Surrogate-model predictions

crystal, symmetry, case, method, remark, result
zinc-blende ZnTe, -, Al on Zn's site next to Ti on Zn's site, ML-predicted HSE06, -, "energy lowering upon pairing, Al_Zn(+1) + Ti_Zn(-1) → Al_Zn–Ti_Zn(0) 0.4 eV"
3C-SiC, -, Ni_i(+2), ML-r2SCAN, -, kinetic barrier to long-range diffusion 2.75 eV
alpha-quartz SiO2, P3221, substitutional N on the O sublattice paired with Sr in place of one Si atom, estimated HSE06, shallow levels aren't counted, +2/+1 thermodynamic level below the CBM 6.41 eV
α-Al2O3, -, Zr substituting for Al adjacent to the Li_Al substitutional defect, surrogate HSE06, -, binding energy (positive if they attract) (Fermi level at mid-gap) 1.32 eV
zinc-blende InP, F-43m, nearest-neighbor pair of a tungsten atom occupying an indium site and nitrogen at a phosphorus site, estimated HSE06, shallow levels aren't counted, ε(+3/+2) above the valence band maximum 0.09 eV
ZrO2, P21/c, "As on the O site paired with a O vacancy carrying total charge -1, monoclinic", ML-predicted r2SCAN, -, migration barrier 3.05 eV
2H-MoS2, -, "extra, interstitial C atom next to interstitial H", estimated HSE06, -, charge-neutral pair binding energy 2.17 eV
zinc-blende ZnS, -, complex of Lu replacing a Zn atom and Zr substituting for Zn, estimated HSE06, -, binding energy (positive if they attract) (Lu_Zn(+1) + Zr_Zn(0) → Lu_Zn–Zr_Zn(+1)) 0.33 eV
β-Si3N4, -, Sc on the Si sublattice paired with a single K interstitial at nearest-neighbour distance, ML-predicted HSE06, -, binding energy (positive if they attract) (between neutral defects) 5.84 eV
diamond, -, 1NN complex of an interstitial Be atom with a single Se atom replacing C, ML-HSE06, shallow levels aren't counted, thermodynamic +2/+1 level above the valence band 2.3 eV
ZnSe, -, "S atom at an interstitial site [0], zinc-blende", surrogate r2SCAN, -, long-range migration barrier 0.65 eV
monoclinic HfO2, P21/c, Na on Hf's site next to interstitial O, ML-predicted HSE06, shallow levels aren't counted, -3/-5 transition level relative to the CBM (downward) 2.49 eV
tetragonal SrTiO3, I4/mcm, P substituting for Ti paired with a Sn atom occupying a Sr site, ML-predicted HSE06, -, binding energy (positive if they attract) (P_Ti(-1) + Sn_Sr(0) → P_Ti–Sn_Sr(-1)) 0.2 eV
diamond-cubic Ge, -, nearest-neighbour configuration of one Cr atom in an interstitial position and the Ni interstitial, ML-predicted HSE06, -, "energy lowering upon pairing, Cr_i(+2) + Ni_i(0) → Cr_i–Ni_i(+2) 0.17 eV"
β-Ga2O3, -, diffusing Ag interstitials carrying total charge +2, ML-r2SCAN, -, activation energy for migration 0.3 eV
wurtzite GaN, P63mc, F interstitial paired with interstitial Na, ML-HSE06, -, binding energy of the +2 complex -0.03 eV